ML-DFT (r2SCAN) predicts that Ti2W3 (R-3m, rhombohedral) has a plasma frequency ω_p of 5.0 eV.